| crystal | symmetry | method | estimated bandgap energy [eV] |
|---|---|---|---|
| Na$_{6}$Li$_{4}$Te$_{5}$ | P2$_{1}$2$_{1}$2$_{1}$ | ML-DFT (r2SCAN) | 2.79 |
| Y$_{16}$Hf$_{4}$Zn$_{3}$Pd | P$\bar{3}$m1 | ML-DFT (r2SCAN) | 0.00 |
| Rb$_{2}$MgSn$_{3}$O$_{12}$ | R$\bar{3}$m | ML-DFT (r2SCAN) | 1.81 |
| Lu$_{6}$In$_{5}$GaO$_{18}$ | Cm | ML-r2SCANh | 3.26 |